Ti8Bi9 in P4/nmm, (001) surface / ML-RPBE / adsorption energy of OH by RPBE -0.46 eV
TiNi–Si(110) interface, with Se segregation / ML-r²SCAN / interface energy -0.15 J/m²
amorphous Si89Mg11 oxynitride with 40% N / ML-r2SCAN+rVV10 (remark: a learned potential made the glass) / Young's modulus 139 GPa
orthorhombic Ni8Ru (010) surface in Cmcm, orthorhombic / ML-r2SCAN+rVV10 / work function 4.82 eV
NbSn gate on amorphous ZrO2, with 7 interfacial O atoms per nm² / ML-r²SCAN (remark: a learned potential made the glass; this method failed a lab check) / effective work function 4.39 eV
Al0.4375Ga0.5625As0.9375Sb0.0625/InAs heterojunction, coherently strained to (110)-oriented GaAs / ML-HSE06 with spin–orbit coupling (remark: this method failed a lab check) / hole barrier from the first layer into the second -0.53 eV
glassy Ge28Sb17Se28Te27 / ML-r2SCAN+rVV10 (remark: a learned potential made the glass) / density 5.28 g/cm³
CaMn4C4 in I4/m, (001) surface / ML-r²SCAN / surface energy 1.58 J/m²